Estimated by a model fitted to DFT

Compound & Functional & Remark & W_sep [J m-2] \\
\hline
Ir2P(100) (Fm-3m) on In4Se3(010) (Pnnm) & estimated r2SCAN+rVV10 & this method failed a lab check: work of separation & 1.26 \\
Pm-3m NdZn(111) on Fm-3m PtSn2(111) & estimated r2SCAN+rVV10 & - & 2.12 \\
MnIr(110) (P4/mmm) on LuS(100) (Fm-3m) & estimated r2SCAN+rVV10 & - & 2.9 \\
AuZn(110) (Pm-3m) on InTe(111) (Fm-3m) & estimated r2SCAN+rVV10 & - & 1.17 \\
FeCo(110) (Pm-3m) on PrOBr(001) (P4/nmm) & estimated r2SCAN+rVV10 & this method failed a lab check: work of separation & 0.53 \\
Na2O(110) (Fm-3m) on CaTiO3(001) (Pnma) & estimated r2SCAN+rVV10 & - & 1.61 \\
NiSi(001) (Pnma) on HfC(100) (Fm-3m) & estimated r2SCAN+rVV10 & - & 3.11 \\
YPt3(100) (Pm-3m) on HfRu(111) (Pm-3m) & estimated r2SCAN+rVV10 & - & 5.06 \\
Pt(110) (Fm-3m) on Tb2O2Te(103) (I4/mmm) & estimated r2SCAN+rVV10 & this method failed a lab check: work of separation & 2.35 \\
CuAu(110) (P4/mmm) on LuVO4(100) (I4_1/amd) & estimated r2SCAN+rVV10 & this method failed a lab check: work of separation & 0.81 \\
Pd2Si(10-10) (P-62m) on BaMoO3(110) (Pm-3m) & estimated r2SCAN+rVV10 & - & 1.3 \\
Co(10-11) (P6_3/mmc) on Sr4As2O(001) (I4/mmm) & estimated r2SCAN+rVV10 & this method failed a lab check: work of separation & 1.31 \\